These calculated values have been blurred a little, so none is exact

## InGaZnO4 [P2/m], F on the O sublattice with W occupying one In site as its nearest neighbour, an ordered alloy
approximate HSE06 results
+3/+2 thermodynamic level below the CBM: 0.73 eV

## wurtzite ZnO [P63mc], S on O's site next to interstitial Li
approximate HSE06 results
binding energy for all-neutral constituents: 0.23 eV

## β-Ga2O3 [C2/m], carbon on the oxygen site paired with carbon on the oxygen site
approximate HSE06 results
remark: C_O–C_O(+6) may not be converged; C_O–C_O(+4) may not be converged; the host may rearrange around C_O–C_O(+4); the host may rearrange around C_O–C_O(+6)
(+6/+4) level measured from the valence band maximum: 0.7 eV

## AlAs, Sb_As–V_As complex in the -1 charge state, zinc-blende
approximate HSE06 results
migration barrier (in all three dimensions): 2.75 eV

## Hf0.5Zr0.5O2 in hafnia's polar orthorhombic form, with Hf and Zr in alternate (001) planes, Ga replacing a Hf atom beside an Al atom occupying a Hf site
approximate HSE06 results
remark: the host may rearrange around Al_Hf–Ga_Hf(0)
binding energy with pair and constituents neutral: 1.69 eV

## monoclinic HfO2, nearest-neighbour configuration of the Sr_Hf substitutional defect and one Lu atom in place of a host Hf atom
approximate HSE06 results
remark: the host may rearrange around Lu_Hf–Sr_Hf(0); the host may rearrange around Sr_Hf(+1)
binding energy (positive if they attract) (Lu_Hf(-1) + Sr_Hf(+1) → Lu_Hf–Sr_Hf(0)): 1.19 eV

## θ-Al2O3, Sc substituting Al and migrating via a Al vacancy [-3]
approximate HSE06 results
long-range migration barrier (along [0 1 0]): 2.62 eV

## α-quartz SiO2, nearest-neighbour configuration of Al on the Si sublattice and the Na interstitial
approximate HSE06 results
binding energy associated with Al_Si(-1) + Na_i(+1) → Al_Si–Na_i(0): 1.17 eV

## zinc-blende GaP [F-43m], N on P's site next to S on P's site
approximate HSE06 results
binding energy of the neutral pair: -0.04 eV

## BN [F-43m], As in interstitial configuration in the +5 charge state, zinc-blende
approximate r2SCAN results
remark: In r2SCAN a form with the displaced host atom further from the guest, or the host further rearranged, lies up to 1.0 eV below the lowest compact form
hopping barrier for long-range diffusion (in all three dimensions): 7.21 eV

## zinc-blende ZnS, Sn(i)(+2)
approximate r2SCAN results
remark: In r2SCAN a form with the displaced host atom further from the guest, or the host further rearranged, lies up to 0.2 eV below the lowest compact form
hopping barrier for long-range diffusion (in all three dimensions): 0.54 eV

## In2O3 [Ia-3], Ti migration by the vacancy mechanism, bixbyite, on In's site, paired with a vacancy of In, charge -2
approximate HSE06 results
remark: The lowest form's or the saddle's largest moves, in the smaller cell and then in HSE06, add up to over 0.8 Å, so HSE06's value is less sure
hopping barrier for long-range diffusion (in all three dimensions): 2.66 eV

## bulk 2H-MoS2, Cl on S's site next to a vacancy of S
approximate HSE06 results
binding energy for Cl_S(0) + v_S(-1) → Cl_S–v_S(-1): 0.7 eV

## YOF, Mg_Y-V_Y pair with charge -4, rhombohedral
approximate r2SCAN results
remark: 1 of the search's elastic bands or relaxations gave no result, which could hide a lower path; The guest and the vacancy have formal charges of one sign, so they may repel, and be kept together only by the definition
diffusion barrier (within the (0 0 1) plane): 3.11 eV

## tetragonal SrTiO3, +3 state of F_O–V_O pair
approximate r2SCAN results
remark: The guest and the vacancy have formal charges of one sign, so they may repel, and be kept together only by the definition
migration enthalpy (in all three dimensions): 0.86 eV

## alpha-GaN, Ge on the Ga sublattice as a nearest neighbour of Ge at a site normally held by Ga
approximate HSE06 results
binding energy when E_F lies at the conduction band's bottom: -0.44 eV

## hexagonal La2O3, nearest-neighbor pair of an O interstitial and an Al_La substitution
approximate HSE06 results
binding energy (Fermi level at the conduction band's bottom): 0.2 eV

## monoclinic ZrO2, W_int in charge state +6
approximate HSE06 results
remark: r2SCAN's barrier changed by -0.81 eV from the smaller supercell to the larger, so it may not be converged in the cell's size; The r2SCAN search in 96 sites also met a path whose top is at only about 2.0 eV
activation energy for migration (along [1 0 1]): 2.09 eV

## CdTe [F-43m], Zn migration by the vacancy mechanism, zinc-blende, on Cd's site, paired with a vacancy of Cd, charge -2
approximate r2SCAN results
diffusion barrier (in all three dimensions): 0.95 eV

## diamond cubic Si [Fd-3m], Te on the Si sublattice as a nearest neighbour of a single Zn atom replacing Si
approximate HSE06 results
binding energy (positive if they attract) (between neutral defects): 3.65 eV

## C, diffusing Pt interstitials in the 0 charge state, diamond-cubic
approximate r2SCAN results
migration barrier (in all three dimensions): 4.77 eV

## wurtzite AlN, C on N's site next to Mg on Al's site
approximate HSE06 results
depth of the 0/-1 level below the CBM: 4.5 eV

## zinc-blende GaAs [F-43m], Si on As's site next to Zn on Ga's site
approximate HSE06 results
ε(-1/-2) − E_V: 1.02 eV

## 4H-SiC [P63mc], C_Si-Mg_Si complex
approximate HSE06 results
0/-1 ionization level above the VBM: 0.28 eV

## InP [F-43m], sulfur migration by the interstitial mechanism, zinc-blende, charge 0
approximate r2SCAN results
migration energy (in all three dimensions): 0.72 eV

## Si3N4 [P63/m], +1 state of Br(i), β-phase
approximate r2SCAN results
energy barrier for diffusion (excluding formation) (along [0 0 1]): 0.14 eV

## anatase TiO2, nearest-neighbour configuration of substitutional Y on the Ti site and Y at a site normally held by Ti
approximate HSE06 results
remark: the host may rearrange around Y_Ti–Y_Ti(+1); the host may rearrange around Y_Ti(+1)
binding energy (positive if they attract) (Y_Ti(0) + Y_Ti(+1) → Y_Ti–Y_Ti(+1)): 0.03 eV

## rhombohedral perovskite LaAlO3, nearest-neighbour configuration of an interstitial H atom and a single H interstitial
approximate HSE06 results
defect-pair binding energy for H_i(+1) + H_i(+1) → H_i–H_i(+2): 0.4 eV

## CaF2 [Fm-3m], Na_Ca substitution paired with an Y_Ca substitution
approximate HSE06 results
remark: the host may rearrange around Na_Ca–Y_Ca(-2); the host may rearrange around Y_Ca(-1)
pair binding energy (Na_Ca(-1) + Y_Ca(-1) → Na_Ca–Y_Ca(-2)): -0.43 eV

## orthorhombic Si2N2O, O vacancy beside Al in place of one Si atom
approximate HSE06 results
binding energy of the pair in charge state +1: 1.93 eV

## rock-salt MgO, Sc on Mg's site next to Sc on Mg's site
approximate HSE06 results
binding energy in the neutral charge state: 0.97 eV

## WS2, Ag in interstitial configuration, q = +1, bulk 2H
approximate HSE06 results
kinetic barrier to long-range diffusion (within the (0 0 1) plane): 0.35 eV